## KSbPoMoSe6 (space group P-6), (0001) face
ML-r2SCAN+rVV10 results
VBM depth below vacuum: 3.91 eV